Output of a DFT surrogate for known or invented materials.

* amorphous Se77Ti23 oxide: ML-r2SCAN+rVV10 (remark: a learned potential made the glass) ΔE_form -1.5 eV atom⁻¹
* Mg–In–Te–Se glass (40 at.% Mg, 20 at.% In, 21 at.% Te and 19 at.% Se): ML-r2SCAN+rVV10 (remark: a learned potential made the glass) ΔE_form -0.8 eV atom⁻¹